Calculated results with some random noise added

When Ca on Zr's site next to Nb on Zr's site in monoclinic ZrO2 (P21/c) is calculated with approximate HSE06, the binding energy (positive if they attract) (Ca_Zr(-2) + Nb_Zr(+1) → Ca_Zr–Nb_Zr(-1)) is 0.34 eV.
When the Mg_Si-S_O complex in α-quartz SiO2 (P3221) is calculated with approximate HSE06, the E(+2/0) − E_VBM is 2.5 eV.
We ran approximate HSE06 on a complex of the B-on-Mg substitution and Li at a site normally held by Mg at nearest-neighbour separation in rock-salt MgO and found that its fixed-charge binding energy for B_Mg(+1) + Li_Mg(0) → B_Mg–Li_Mg(+1) is 0.94 eV.
We ran approximate HSE06 on substitutional Te on the As sublattice beside Sn substituting for In in In0.5Ga0.5As, with In and Ga in alternate (001) planes (the real alloy is mostly random) and found that its binding energy (positive if they attract) (between neutral defects) is -0.26 eV.